Estimated by a model fitted to DFT

* Fm-3m CaO(100) on I-42m Ag2ZnSnS4(001): ML-estimated r2SCAN+rVV10 work of separation 0.7 J m-2
* Pa-3 PdSb2(110) on P63/mmc NiSb(10-11): ML-estimated r2SCAN+rVV10 work of separation 2.1 J m-2
* cubic cobalt aluminide (110) on top of cubic Laves phase PrPt2 (111): ML-estimated r2SCAN+rVV10 work of separation 3.1 J m-2
* Pm-3m NbIr3(100) on P4/mmm PdHg(101): ML-estimated r2SCAN+rVV10 work of separation 3.5 J m-2